Estimated by a model fitted to DFT

At the surrogate r2SCAN level, the Ca interstitial [+2] in SiC [P63mc] (4H) shows a long-range migration barrier of 2.33 eV.
At the ML-predicted HSE06 level, Bi substituting Si and migrating via a Si vacancy in charge state 0 in silicon shows a migration enthalpy of 1.76 eV.
According to surrogate r2SCAN, C on interstitial sites in the +4 charge state in GeO2 [P42/mnm] (rutile) has a migration barrier of 1.32 eV.
At the ML-estimated r2SCAN level, Zr atom at an interstitial site [+4] in La2O3 [P-3m1] (hexagonal) shows a kinetic barrier to long-range diffusion of 1.74 eV.
At the ML-estimated HSE06 level, K migration by the interstitial mechanism in Ge [Fd-3m] (diamond-cubic, charge +1) shows a hopping barrier for long-range diffusion of 1.38 eV.
According to surrogate HSE06, Br migration by the interstitial mechanism in AlAs [F-43m] (zinc-blende, charge +3) has an energy barrier for diffusion (excluding formation) of 1.82 eV.
According to estimated HSE06, W(Zn) diffusing via V(Zn), q = 0 in ZnTe [F-43m] (zinc-blende) has an energy barrier for diffusion (excluding formation) of 1.86 eV.
According to estimated r2SCAN, N interstitial in the +1 charge state in HfO2 (polar orthorhombic) has a migration energy of 1.23 eV.
At the estimated r2SCAN level, vacancy-mediated Y_Mg (V_Mg partner) [-1] in MgO (rock-salt) shows a migration enthalpy of 2.79 eV.
At the ML-r2SCAN level, interstitial Lu with charge +3 in InP [F-43m] (zinc-blende) shows a migration enthalpy of 1.93 eV.
According to ML-r2SCAN, I interstitial carrying total charge -1 in α-Al2O3 has a migration barrier of 1.62 eV.
According to ML-predicted r2SCAN, Sn migration by the interstitial mechanism in ZnS [F-43m] (zinc-blende, charge 0) has a kinetic barrier to long-range diffusion of 0.75 eV.
At the ML-HSE06 level, Pt in interstitial configuration, q = +2 in YF3 [Pnma] (orthorhombic) shows a kinetic barrier to long-range diffusion of 2.01 eV.
At the surrogate r2SCAN level, the -6 state of vacancy-mediated Zn_Zr (V_Zr partner) in ZrO2 (monoclinic) shows a migration barrier of 2.07 eV.
According to ML-predicted r2SCAN, Al-site Cu with an adjacent Al vacancy in fcc Al has a migration barrier of 0.8 eV.
At the ML-predicted HSE06 level, the C_O-V_O pair with charge +2 in wurtzite BeO shows a migration barrier of 2.87 eV.
At the ML-estimated r2SCAN level, interstitial As with charge +3 in TiO2 [P42/mnm] (rutile) shows a diffusion barrier of 1.14 eV.
According to ML-estimated r2SCAN, interstitial Ga in charge state -1 in WSe2 [P63/mmc] (bulk 2H) has a migration barrier of 1.22 eV.
According to ML-predicted r2SCAN, Ge on Ca moving with a neighbouring V_Ca in the 0 charge state in CaF2 (fluorite-type) has a migration barrier of 1.94 eV.
At the surrogate r2SCAN level, the interstitial Fe atom carrying total charge +3 in LaAlO3 [R-3c] (rhombohedral) shows a migration barrier of 2.14 eV.
At the ML-HSE06 level, Cr_i carrying total charge +3 in HfZrO4 [Pc] (ordered ferroelectric) shows a hopping barrier for long-range diffusion of 2.69 eV.
At the ML-predicted HSE06 level, interstitially diffusing Co carrying total charge +2 in garnet Y3Al5O12 shows a kinetic barrier to long-range diffusion of 0.7 eV.
According to surrogate HSE06, Ca(i)^+2 in zinc-blende GaSb has a hopping barrier for long-range diffusion of 1.33 eV.
According to ML-r2SCAN, Pt_i(+4) in SnO2 [P42/mnm] (rutile) has a migration barrier of 1.63 eV.